| crystal | space group | system | theory | remark | result |
|---|---|---|---|---|---|
| RaHfO3 | Pm-3m | neutral O vacancy, O-rich | ML-DFT (r2SCAN) | - | ΔEf 7.16 eV |
| MgAg4Zn2Ga2 | C2/m, No. 12 | - | ML-DFT (r2SCAN) | - | bulk modulus B0 84 GPa |
| amorphous S-Ga-As-Si (25 at.% Ga, 19 at.% As and 12 at.% Si, balance S) | - | - | ML-r²SCAN+D3 | a learned potential made the glass | form. energy -0.46 eV per atom |
| Si(110) on monoclinic BiVO4(010) | - | - | ML-r²SCAN+rVV10 with HSE06 band edges | - | valence band lineup (Si measured from BiVO4) 2.26 eV |
| Sr2SiSe4 | Pnma | (110) surface, from the bulk band edges | ML-r²SCAN+rVV10 | - | ionization potential 6.31 eV |
| Sr2GdBiO6 | R3, No. 146 | - | ML-DFT (r2SCAN) | - | predicted energy band gap 2.39 eV |
| Cu3ZnGa3 | R-3m, No. 166 | (01-15) surface | ML-RPBE | - | OH adsorption energy (RPBE) -0.13 eV |
| MgGa4O7 | C2/c | (100) surface, from the bulk band edges | ML-DFT (r2SCAN) | - | ionization potential 7.73 eV |
| Rh4PbBi3 | P-6m2, No. 187 | (10-10) surface | ML-DFT (r2SCAN) | - | work function φ 4.27 eV |
| Ca2HfO4 | Pbam, No. 55 | vanadium on the Hf site, in the growth that favours it most | ML-r²SCAN with HSE06 band edges | further charges may be stable | defect formation enthalpy with the Fermi energy at midgap 0.83 eV |
| Be3Al4Hg3Te12 | Ima2, No. 46 | - | ML-HSE06+D3 | - | ΔHf -0.40 eV per atom |
| NaCa3RuO6 | R-3c, No. 167 | - | ML-DFT (r2SCAN) | - | effective mass (holes) 6.2 m0 |